# Values estimated by a neural network for known or invented materials (not simulated directly)

According to ML-r2SCAN, a single Cu ↔ Ti site swap in Cu2 S4 Ti1 (I4$_{1}$/amd, no. 141) (charge: 0) has a close anti-site pair energy of 1.1 eV.
At the ML-r2SCAN level, a single Cd ↔ Rh site swap in Ca1 Cd1 Rh1 (Pnma, no. 62) (charge: 0) shows a close anti-site pair energy of 0.8 eV.